Rough figures, taken from calculations and perturbed at random.

For the minimum segregation energy for Rh dissolved in Ir at 800 K, the approximate DFT-r2SCAN value is about -0.2 eV.
The table lists the approximate DFT-r2SCAN segregation energy E_seg from the Al₀.₂₅Ga₀.₇₅N interior for Bi replacing N at the interface between Al₀.₂₅Ga₀.₇₅N and the GaN(0001) substrate (2.85·10¹⁴ at./cm²) as -0.4 eV.
Result for Pnma ThS2(100) on P-4m2 AlInAs2(100) [zincblende (110)], approximate r2SCAN+rVV10 with HSE06 band edges level, barrier height for holes going from ThS₂ to AlInAs₂: about -0.65 eV.
Approximate r2SCAN (VASP, relaxed, k points: 4) | substitutional As on Si site 1 of plane 2, with 4 Si nearest neighbors, in sample 3 of an amorphous Ni₀.₅₀Si₀.₅₀ contact to Si | shift in the Schottky barrier for electrons | -0.63 eV
Applied to substitutional Bi paired with substitutional Au in diamond cubic silicon, approximate DFT-HSE06 gives the (0/−) charge transition level above the VBM as 0.54 eV.
Q: What is the approximate r2SCAN+rVV10 with HSE06 band edges barrier height for electrons going from GeS to SnTe for SnTe(100) deposited on GeS(100)? A: -0.33 eV.
The approximate DFT-r2SCAN lowest energy found at a separation of 4.37 Å relative to the nearest-neighbor pair (charge state -2) for an Al-site vacancy paired with S at the N position in w-aluminum nitride (remark: S_N–v_Al can rearrange into a lower defect) is 2.0 eV.
Result for sulfur occupying germanium or silicon sites at the interface of silicon grown on (001)-oriented Si₀.₇₅Ge₀.₂₅ (1.66·10¹⁴ at./cm²) (remark: the alloy is an ordered stand-in), approximate DFT-HSE06 level, segregation energy from bulk Si: about 0.0 eV.
The minimum segregation energy for Os dissolved in Rh at 550 K, according to approximate DFT-r2SCAN, is 0.35 eV.
